Estimated by a model fitted to DFT

{"formula": "ScGe(010) (Cmcm)/PbTiO3(100) (P4mm)", "xc": "estimated r2SCAN+rVV10", "remark": "this method failed a lab check: work of separation", "work of separation per unit area [J/m2]": 2.49}
{"formula": "Ti2O3(0001) (R-3c)/SiO2(101) (I-42d)", "xc": "estimated r2SCAN+rVV10", "remark": "this method failed a lab check: work of separation", "work of separation per unit area [J/m2]": 2.89}
{"formula": "V(110) (Im-3m)/TeO3(01-12) (R-3c)", "xc": "estimated r2SCAN+rVV10", "remark": "this method failed a lab check: work of separation", "work of separation per unit area [J/m2]": 8.98}
{"formula": "Mo(110) on C-ended Ti3AlC(111) (antiperovskite structure)", "xc": "estimated r2SCAN+rVV10", "remark": "this method has passed no lab check, and failed one on pairs that react", "interface separation energy [J/m2]": 5.39}
{"formula": "YGe3(010) (Cmcm)/NaN3(11-20) (R-3m)", "xc": "estimated r2SCAN+rVV10", "remark": "this method failed a lab check: work of separation", "work of separation per unit area [J/m2]": 0.71}
{"formula": "LiPd(10-10) (P-6m2)/CeO2(111) (Fm-3m)", "xc": "estimated r2SCAN+rVV10", "remark": "this method failed a lab check: work of separation", "work of separation per unit area [J/m2]": 1.5}
{"formula": "Rb2O(111) (Fm-3m)/InSe(0001) (P-6m2)", "xc": "estimated r2SCAN+rVV10", "work of separation per unit area [J/m2]": 0.32}
{"formula": "MnIr(112) (P4/mmm)/W(110) (Im-3m)", "xc": "estimated r2SCAN+rVV10", "work of separation per unit area [J/m2]": 4.74}
{"formula": "TaSe3(001) (P2_1/m)/NiAs(10-10) (P6_3/mmc)", "xc": "estimated r2SCAN+rVV10", "work of separation per unit area [J/m2]": 0.82}
{"formula": "ScGe(010) (Cmcm)/Ti2AlN(0001) (P6_3/mmc)", "xc": "estimated r2SCAN+rVV10", "work of separation per unit area [J/m2]": 3.08}
{"formula": "Pd7Se4(100) (P2_12_12)/IrSi(011) (Pnma)", "xc": "estimated r2SCAN+rVV10", "work of separation per unit area [J/m2]": 2.46}
{"formula": "Hf2S(10-10) (P6_3/mmc)/NdMg2(111) (Fd-3m)", "xc": "estimated r2SCAN+rVV10", "work of separation per unit area [J/m2]": 1.9}
{"formula": "MgTe(11-20) (P6_3mc)/Sr2TiO4(001) (I4/mmm)", "xc": "estimated r2SCAN+rVV10", "work of separation per unit area [J/m2]": 0.73}
{"formula": "Pm-3m LaSn3(110) on Pm-3m FeRh(110)", "xc": "estimated r2SCAN+rVV10", "work of separation per unit area [J/m2]": 2.38}
{"formula": "Nb(110) (Im-3m)/Ca2Sn(100) (Pnma)", "xc": "estimated r2SCAN+rVV10", "remark": "this method failed a lab check: work of separation", "work of separation per unit area [J/m2]": 1.46}
{"formula": "Fd-3m ZnFe2O4(100) on Fm-3m CrN(100)", "xc": "estimated r2SCAN+rVV10", "work of separation per unit area [J/m2]": 2.02}
{"formula": "GaN(110) (F-43m)/Ta2O5(110) (C2/c)", "xc": "estimated r2SCAN+rVV10", "work of separation per unit area [J/m2]": 1.37}
{"formula": "LaSn3(110) (Pm-3m)/ErMg(110) (Pm-3m)", "xc": "estimated r2SCAN+rVV10", "work of separation per unit area [J/m2]": 2.11}
{"formula": "Pm-3m VIr3(110) on P63/mmc Nb2GaC(10-10)", "xc": "estimated r2SCAN+rVV10", "work of separation per unit area [J/m2]": 3.26}
{"formula": "LiPb(11-20) (R-3m)/Mg(0001) (P6_3/mmc)", "xc": "estimated r2SCAN+rVV10", "work of separation per unit area [J/m2]": 1}
{"formula": "Ti2O3(0001) (R-3c)/YNi2(111) (Fd-3m)", "xc": "estimated r2SCAN+rVV10", "work of separation per unit area [J/m2]": 3.28}
{"formula": "NdTe(100) (Fm-3m)/HfMo2(111) (Fd-3m)", "xc": "estimated r2SCAN+rVV10", "work of separation per unit area [J/m2]": 2.44}
{"formula": "SrRuO3(100) (Pnma)/NbGa3(001) (I4/mmm)", "xc": "estimated r2SCAN+rVV10", "work of separation per unit area [J/m2]": 2.49}
{"formula": "P42/mnm TaO2(110) on Pm-3m ThRh3(111)", "xc": "estimated r2SCAN+rVV10", "work of separation per unit area [J/m2]": 2.22}
{"formula": "YAg(111) (Pm-3m)/LaMg3(111) (Fm-3m)", "xc": "estimated r2SCAN+rVV10", "work of separation per unit area [J/m2]": 2.38}
{"formula": "LaSe(100) (Fm-3m)/Sr2Nb5O9(001) (P4/mmm)", "xc": "estimated r2SCAN+rVV10", "work of separation per unit area [J/m2]": 2.11}
{"formula": "CuPN2(110) (I-42d)/SbI3(0001) (R-3)", "xc": "estimated r2SCAN+rVV10", "work of separation per unit area [J/m2]": 0.44}
{"formula": "MoB2(10-14) (R-3m)/LaSe(100) (Fm-3m)", "xc": "estimated r2SCAN+rVV10", "work of separation per unit area [J/m2]": 2}
{"formula": "ZrRh3(110) (Pm-3m)/SrSn(111) (Cmcm)", "xc": "estimated r2SCAN+rVV10", "work of separation per unit area [J/m2]": 2.9}
{"formula": "Tb2O2Te(103) (I4/mmm)/BaTi2O5(10-1) (C2)", "xc": "estimated r2SCAN+rVV10", "work of separation per unit area [J/m2]": 1.57}
{"formula": "LaInO3(100) (Pnma)/Cu3TaSe4(110) (P-43m)", "xc": "estimated r2SCAN+rVV10", "work of separation per unit area [J/m2]": 0.94}
{"formula": "RuAl2(111) (Fddd)/GaO2H(100) (Pnma)", "xc": "estimated r2SCAN+rVV10", "work of separation per unit area [J/m2]": 1.42}